## cubic W in Pm-3n, Pd in dilute solid solution
ML-r2SCAN results
heat of solution from its element: 0.66 eV

## cubic C(110) with a tetragonal CuAl2(110) overlayer, coincidence cell 2
ML-r²SCAN+rVV10 with HSE06 band edges results
remark: this method failed a lab check
electron barrier: 4.35 eV

## amorphous Mo55Si45 oxynitride with 39% N
ML-r²SCAN with HSE06's shift results
remark: a learned potential made the glass; this method failed a lab check
predicted Tauc gap: 3.22 eV

## tetragonal Ca2RuO4 in I41/acd
ML-r2SCAN results
energy of formation: -2.35 eV/atom

## Cs6Cd6Sb2Te10S5 in P212121
ML-HSE06 results
predicted band gap: 1.76 eV

## tetragonal RbNa3Li12Ge4O16 in I4/m
ML-r2SCAN results
mean electron mass: 0.52 m_e

## tetragonal K2PdSi5S12 in I4/mcm, (101) surface
ML-r²SCAN+rVV10 results
ionization energy: 5.25 eV

## monolayer ZrNCl on AuIn2(111)
ML-r²SCAN+rVV10 results
unrelaxed work of separation: 0.29 J/m²

## tetragonal PuHfZrMn2Cl14 in P41
ML-r²SCAN+rVV10 results
hole mass: 37 m_e

## amorphous SiO2–PbO (75 mol% SiO2, 25 mol% PbO)
ML-r²SCAN with HSE06's shift results
remark: a learned potential made the glass; this method failed a lab check
predicted Tauc gap: 4.67 eV

## amorphous Ni88Mo9B3 (at.%)
ML-r2SCAN results
remark: a learned potential made the glass
formation energy: 0.12 eV/atom

## SrSnO3–Sr0.5Pb0.5Hf0.25Ti0.75O3 heterointerface (substrate: SrZr0.25Hf0.75O3(001))
an ML model of a dielectric-dependent hybrid+SOC results
remark: this method failed a lab check
electron barrier from the first layer into the second: 0.08 eV